Estimated by a model fitted to DFT

* wurtzite AlN, complex of one Zn atom in place of a host Al atom and a single Fe atom replacing Al at nearest-neighbour separation: ML-estimated HSE06 (remark: shallow levels aren't counted) ε(+1/0) − E_V 0.23 eV
* fluorite CeO2, Ni at a site normally held by Ce and a single Ge atom replacing Ce side by side: ML-HSE06 (remark: shallow levels aren't counted) ε(-1/-2) − E_V 1.49 eV
* monoclinic HfO2 [P21/c], W on Hf's site next to interstitial Li: surrogate HSE06 (remark: shallow levels aren't counted) position of the +1/0 level above the VBM 4.51 eV
* monoclinic ZrO2, Ti substituting for Zr adjacent to substitutional Ag on the Zr site: ML-HSE06 (remark: shallow levels aren't counted) (-2/-3) level measured from the valence band maximum 1.93 eV
* crystalline InGaZnO4, with Ga and Zn ordered in rows, one S atom in place of a host O atom next to Zn at an interstitial site: ML-estimated HSE06 (remark: shallow levels aren't counted) +4/+2 level relative to the VBM 0.47 eV
* ZB GaAs, nearest-neighbor pair of Sn substituting for Ga and an As_Ga substitution: ML-predicted HSE06 (remark: shallow levels aren't counted) transition level above valence band (+3/+2) 0.16 eV
* SiGe, ordered as zinc blende (the real alloy is random), complex of an extra F atom between lattice sites and one N atom in an interstitial position at nearest-neighbour separation: ML-HSE06 (remark: shallow levels aren't counted) 0/-2 charge-state transition energy above the VBM 0.98 eV
* In0.5Ga0.5As, with In and Ga in alternate (001) planes (the real alloy is mostly random), nearest-neighbour pair of the P_Ga substitutional defect and one Cr atom in an interstitial position: estimated HSE06 (remark: shallow levels aren't counted) ε(+2/+1) referenced to the valence band edge 0.2 eV
* silicon, Zn_Si-Fe_i complex: ML-estimated HSE06 (remark: shallow levels aren't counted) (+1/0) level measured from the valence band maximum 0.15 eV
* β-Si3N4 [P63/m], complex of interstitial Fe and an extra, interstitial H atom: surrogate HSE06 (remark: shallow levels aren't counted) +1/0 level relative to the VBM 2.55 eV
* zinc-blende GaSb, Sn on Ga's site next to interstitial Mn: ML-estimated HSE06 (remark: shallow levels aren't counted) transition level above valence band (+2/+1) 0.25 eV
* wurtzite ZnO, Ga on O's site next to interstitial Mn: estimated HSE06 (remark: shallow levels aren't counted) transition level above valence band (+4/+3) 0.01 eV
* theta-Al2O3, nearest-neighbour pair of P substituting for Al and substitutional Mg on the Al site: ML-predicted HSE06 (remark: shallow levels aren't counted) E(-1/-3) − E_VBM 6.25 eV
* sphalerite ZnSe, Na interstitial immediately neighbouring a single Ga atom replacing Zn: estimated HSE06 (remark: shallow levels aren't counted) +2/0 level relative to the VBM 1.95 eV
* 4H-SiC [P63mc], extra, interstitial Cu atom paired with an extra, interstitial Li atom: ML-predicted HSE06 (remark: shallow levels aren't counted) +2/0 thermodynamic level (from VBM) 2.03 eV
* c-BN, complex of the Be-on-B substitution and W substituting for B at nearest-neighbour separation: estimated HSE06 (remark: shallow levels aren't counted) (-1/-2) level measured from the valence band maximum 5.72 eV
* bixbyite Sc2O3, zirconium at a scandium site beside arsenic in place of one oxygen atom: ML-HSE06 (remark: shallow levels aren't counted) transition level above valence band (+4/+3) 1.73 eV
* rutile GeO2, Si at a site normally held by O next to substitutional B on the Ge site: ML-HSE06 (remark: shallow levels aren't counted) transition level above valence band (-1/-2) 3.36 eV
* HfSiO4 [I41/amd], Al_Si substitutional defect with the P-on-O substitution as its nearest neighbour: ML-estimated HSE06 (remark: shallow levels aren't counted) thermodynamic -1/-2 level above the valence band 3.69 eV
* wurtzite GaN, Na on Ga's site next to interstitial Be: surrogate HSE06 (remark: shallow levels aren't counted) +1/0 level relative to the VBM 0.41 eV
* 2H-WSe2, nearest-neighbor pair of titanium in place of one tungsten atom and sulfur on the selenium site: ML-HSE06 (remark: shallow levels aren't counted) position of the 0/-1 level above the VBM 0.19 eV
* α-quartz SiO2, first-neighbour pair formed by interstitial N and a single S atom replacing O: ML-predicted HSE06 (remark: shallow levels aren't counted) transition level for +1/0 relative to the VBM 3.4 eV
* HfZrO4 [Pc], C occupying one O site adjacent to a single P atom replacing Hf, an ordered alloy: surrogate HSE06 (remark: shallow levels aren't counted) location of ε(+3/-1) above the valence band edge 3.14 eV
* alpha-CaF2, C_F substitutional defect adjacent to N on the F sublattice: ML-estimated HSE06 (remark: shallow levels aren't counted) +4/+3 charge-state transition energy above the VBM 2.93 eV
* diamond (C), Be_C substitution paired with platinum substituting for carbon: estimated HSE06 (remark: shallow levels aren't counted) thermodynamic +1/0 level above the valence band 1.42 eV
* 2H-MoS2 [P63/mmc], Nb occupying one Mo site and the Ge_Mo substitutional defect side by side: ML-HSE06 (remark: shallow levels aren't counted) energy of the -2/-3 transition above the valence band top 1.23 eV
* zinc-blende CdTe [F-43m], Sn on Cd's site next to a vacancy of Cd: surrogate HSE06 (remark: shallow levels aren't counted) 0/-2 level relative to the VBM 1.42 eV
* diamond-cubic Ge, N on the Ge sublattice in the first coordination shell of a single Cl atom replacing Ge: ML-HSE06 (remark: shallow levels aren't counted) ε(+2/+1) referenced to the valence band edge 0.44 eV
* wurtzite BeO, first-neighbour pair formed by Te at a site normally held by O and Ge substituting for Be: surrogate HSE06 (remark: shallow levels aren't counted) ε(-2/-4) referenced to the valence band edge 9.45 eV
* rhombohedral LaAlO3, Si on La's site next to Zn on Al's site: estimated HSE06 (remark: shallow levels aren't counted) ε(+2/+1) above the valence band maximum 0.49 eV
* bixbyite In2O3 [Ia-3], Sc on In's site next to interstitial F: ML-estimated HSE06 (remark: shallow levels aren't counted) 0/-1 level relative to the VBM 1.12 eV
* sinoite (Si2N2O), N substituting for O next to substitutional S on the N site: surrogate HSE06 (remark: shallow levels aren't counted) ε(0/-2) − E_V 5.51 eV